Ta3MoPd12 (No. 123)
functional: ML-r2SCAN
volume: 15.2 Å³ per atom

Nd3MgSi4 (No. 76)
functional: ML-r2SCAN
volume: 22.6 Å³ per atom

Cu2Sn22Pt7O40 (Pmma)
functional: ML-r²SCAN+rVV10
volume: 14.0 Å³ per atom

SrRh2B2 (No. 70)
functional: ML-r2SCAN
volume: 14.9 Å³ per atom

LaIr6In3Si (No. 187)
functional: ML-r2SCAN
volume: 17.5 Å³ per atom

Ni5PtZn6 (No. 65)
functional: ML-PBEsol
volume: 11.9 Å³ per atom

Sc16Ge8Se35S5 (I4)
functional: ML-r²SCAN+rVV10
volume: 23.8 Å³ per atom

Sc8Mg2NiPt (No. 89)
functional: ML-r2SCAN
volume: 21.9 Å³ per atom

CaIr (P-6m2)
functional: ML-r2SCAN
volume: 23.3 Å³ per atom

TiP2O6Br2 (No. 99)
functional: ML-r²SCAN+rVV10
volume: 17.2 Å³ per atom

Sr2CuAg2Zn (P4/nmm)
functional: ML-r2SCAN
volume: 25.0 Å³ per atom

In2Sn2O7 (No. 227)
functional: ML-r²SCAN+rVV10
volume: 12.0 Å³ per atom

BaLa9Si2Se8 (No. 5)
functional: ML-r2SCAN
volume: 29.6 Å³ per atom

Ba3LaAlTiO8 (No. 7)
functional: ML-r2SCAN
volume: 16.3 Å³ per atom

Ac2SeCl2 (No. 166)
functional: ML-r²SCAN+rVV10
volume: 32.4 Å³ per atom

Cr2Pt9Au (No. 123)
functional: ML-r2SCAN
volume: 15.1 Å³ per atom

Zr2Mo3Sc (No. 194)
functional: ML-r2SCAN
volume: 19.2 Å³ per atom

Ni8RuGa2 (No. 12)
functional: ML-r2SCAN
volume: 11.3 Å³ per atom

BaCo5Mg2 (No. 71)
functional: ML-r2SCAN
volume: 17.9 Å³ per atom

CeCuGa (No. 194)
functional: ML-r2SCAN
volume: 20.4 Å³ per atom

TaBe4VGa2N8 (No. 2)
functional: ML-r2SCAN
volume: 9.76 Å³ per atom

Cr5Mg8 (I-43m)
functional: ML-r2SCAN
volume: 18.5 Å³ per atom

Zr2TaSc (Pmmm)
functional: ML-r2SCAN
volume: 21.9 Å³ per atom

Cs3SbF6 (No. 4)
functional: ML-r2SCAN
volume: 23.8 Å³ per atom